| Formula | Space group | Functional | Abbe number |
|---|---|---|---|
| Tb(TaO3)3 | P21/c | ML-r2SCAN+rVV10 shifted to the HSE06 gap | 32 |